Surrogate-model predictions for known or invented materials (not calculations):

Calculations on Gd₁₂O₂₈PTa₃ (C2/m) with ML-DFT-r2SCAN yield a predicted band gap Eg of 3.71 eV. Calculations on a-Fe₆₀Cr₁₈Nb₁₂Sc₁₀ with ML-DFT-r2SCAN (remark: a learned potential made the glass; the modulus is about 15% above a fully relaxed glass's) yield a modulus of elasticity of 112 GPa. With ML-DFT-r2SCAN, we obtain for the (100) surface of Ag2YAlO4 (P2/m) an E_vac − E_VBM of 4.99 eV. Calculations on the tetragonal CoPt(100)/hexagonal ZnS(0001)B [4H polytype] interface, fit 2 with ML-r²SCAN+rVV10 (remark: this method failed a lab check) yield a work of separation per unit area of 1.96 J/m2. With ML-DFT-r2SCAN, we obtain for AgAl₃Cu₂S₆ (P1) a static k value of 8.2. With ML-DFT-r2SCAN, we obtain for Ag₄Al₄Ga₃ (I4̄3m) a predicted band gap Eg of 0.00 eV. With ML-r²SCAN+rVV10 with HSE06 band edges, we obtain for cubic MgO(100) with a tetragonal TlInSe₂(110) overlayer a valence band offset of the film with respect to the substrate of 1.99 eV. With ML-r²SCAN with HSE06 band edges, we obtain for a P(Ge) center in GeLu₂O₅ (Cmcm) (remark: further charges may be stable) a (0/+1) thermodynamic transition level above the valence band edge of 4.45 eV. With ML-r²SCAN with HSE06 band edges, we obtain for a Sb(Se) center in Mo₂RuSe₄ (P1̄) (in the growth that favours it most) (remark: further charges may be stable) a defect formation energy E^f for a mid-gap Fermi level of 0.93 eV. Calculations on BeGe₂O₇Si₂ (P4₂/mnm) with ML-DFT-HSE06 yield a predicted band gap Eg of 4.84 eV. Calculations on Ru(0001) in contact with NaTaO₃(001) with ML-r²SCAN+rVV10 with HSE06 band edges yield an n-type Schottky barrier height of 0.49 eV. Calculations on Na₂O₄RbTi (I4̄2m) with ML-HSE06, on the structure from r²SCAN+U yield an electronic contribution to the dielectric constant of 2.71.